Estimates for ideal, clean interfaces

1. CoPt(001) [P4/mmm] on top of CuInS₂(110) [I4̄2d]: estimated r2SCAN+rVV10 (remark: this method failed a lab check: work of separation) work of interfacial separation 2.3 J/m^2